Properties predicted by machine learning for real and hypothetical materials (not calculations):

Within ML-r2SCAN meta-GGA, the Ti₂Ga/In₂AsP (001) metal-semiconductor junction is found to have an interfacial energy of -0.06 J/m^2.

the NbC/AlSb (110) metal-semiconductor junction was studied in ML-r2SCAN meta-GGA, where its interfacial energy equals 1.10 J/m^2.